Rough figures, taken from calculations and perturbed at random

Calculations on migration of the fluorine interstitial in diamond-cubic C (Fd-3m) (-1 charge state) with approximate r2SCAN meta-GGA (remark: r2SCAN's barrier changed by -0.70 eV from the smaller supercell to the larger, so it may not be converged in the cell's size; At the highest saddle the closed shell isn't the lowest electronic state) yield a barrier to long-range migration in three dimensions of 0.63 eV. With approximate HSE06 hybrid DFT, we obtain for calcium replacing gallium paired with lithium at an interstitial site in beta-Ga2O3 (C2/m) a binding energy E_b (energy cost of separating the pair) for neutral pair from neutral constituents of 4 eV. Calculations on barium replacing hafnium paired with carbon replacing oxygen in monoclinic HfO2 with approximate HSE06 hybrid DFT (remark: the host may rearrange around Ba_Hf–C_O(+6); Ba_Hf–C_O(+6) may not be converged; the host may rearrange around Ba_Hf(0); the host may rearrange around C_O(+6); C_O(+6) may not be converged) yield a binding energy E_b (energy cost of separating the pair) for (Ba_Hf-C_O)⁺⁶ from Ba_Hf⁰ + C_O⁺⁶ of 1.57 eV. With approximate HSE06 hybrid DFT, we obtain for lanthanum replacing zirconium paired with tungsten replacing hafnium in monoclinic ordered Hf0.5Zr0.5O2 (Pc) (ordered alloy structure) a binding energy E_b (energy cost of separating the pair) for (La_Zr-W_Hf)⁺¹ from La_Zr⁻¹ + W_Hf⁺² of 0.69 eV. With approximate HSE06 hybrid DFT, we obtain for migration of the beryllium interstitial in zircon-type HfSiO4 (I41/amd) (+2 charge state) an E_m along [0 0 1] of 0.33 eV. With approximate r2SCAN meta-GGA, we obtain for diffusion of nickel-site aluminum via nickel vacancies in orthorhombic NiSi (Pnma) an E_m along [0 1 0] of 2.24 eV. Calculations on a silicon-site vacancy paired with lithium at an interstitial site in low quartz (SiO2) with approximate HSE06 hybrid DFT (remark: the atom fills the vacancy; v_Si–Li_i(-3) may not be converged) yield a (-2/-3) CTL below the CBM of 3.03 eV. With approximate HSE06 hybrid DFT, we obtain for phosphorus replacing silicon paired with phosphorus replacing silicon in 4H-SiC (P63mc) a (+2/+1) CTL above the VBM of 2.74 eV. Calculations on aluminum replacing silicon paired with a nitrogen-site vacancy in beta-Si3N4 (P63/m) with approximate HSE06 hybrid DFT yield a binding energy E_b (energy cost of separating the pair) for E_F = E_v + E_g/2 of 1.19 eV. With approximate r2SCAN meta-GGA, we obtain for F migration by the interstitial mechanism in Ni (Fm-3m) (fcc) a barrier to long-range migration in three dimensions of 0.8 eV. With approximate HSE06 hybrid DFT, we obtain for zinc replacing yttrium in cubic Y2O3 a (0/-1) CTL above the VBM of 1.18 eV. With approximate HSE06 hybrid DFT, we obtain for calcium replacing aluminum paired with an aluminum-site vacancy in α-Al2O3 (R-3c) (remark: Ca_Al–v_Al(-4) may not be converged; Ca_Al–v_Al can rearrange into a lower defect; v_Al can rearrange into a lower defect) a binding energy E_b (energy cost of separating the pair) for (Ca_Al-V_Al)⁻⁴ from Ca_Al⁻¹ + V_Al⁻³ of -1.09 eV. Calculations on lithium replacing gallium paired with lithium replacing gallium in hexagonal GaN with approximate HSE06 hybrid DFT (remark: the host may rearrange around Li_Ga–Li_Ga(-1)) yield a binding energy E_b (energy cost of separating the pair) for (Li_Ga-Li_Ga)⁻¹ from Li_Ga⁻¹ + Li_Ga⁰ of 1.49 eV. With approximate r2SCAN meta-GGA, we obtain for migration of the lithium interstitial in zinc blende BAs (F-43m) (+1 charge state) a barrier to long-range migration in three dimensions of 1.01 eV. With approximate HSE06 hybrid DFT, we obtain for Bi on Si's site next to P on Si's site in diamond cubic Si (Fd-3m) a binding energy E_b (energy cost of separating the pair) for neutral pair from neutral constituents of 0.81 eV. Calculations on fluorine replacing oxygen paired with hydrogen at an interstitial site in wurtzite BeO with approximate HSE06 hybrid DFT (remark: some electrons of F_O–H_i(-4) may be the host's own; F_O–H_i(-4) may not be converged; some electrons of F_O(-3) may be the host's own) yield a binding energy E_b (energy cost of separating the pair) for (F_O-H_i)⁻⁴ from F_O⁻³ + H_i⁻¹ of -0.01 eV.